Estimates, from a fitted model

# ML-estimated band gap E_g [eV]; ML-estimated formation enthalpy [eV/at.]; ML-estimated θ_D [K]; ML-estimated linear thermal expansion coefficient [ppm/°C]
Ge0.13Pb0.87Se: 0.24, -0.46, 170, 19
V2Tl3CuTe12: 0.33, -0.24, 130, 20
RbPb<sub>0.66</sub>Sn<sub>0.34</sub>I<sub>3</sub>: 1.47, -1.01, 110, 31
ZrO<sub>1.94</sub>Se<sub>0.06</sub>: 4.82, -3.75, 560, 7.5
LiGaN<sub>4</sub>C<sub>2</sub>: 4.63, -0.31, 390, 16
K<sub>6</sub>Eu<sub>3</sub>Sn<sub>6</sub>B<sub>2</sub>S<sub>21</sub>: 1.99, -1.15, 190, 19
Gd<sub>2</sub>MgO<sub>4</sub>: 5.67, -3.56, 440, 11
HgI<sub>3</sub>Cl: 2.14, -0.31, 95, 41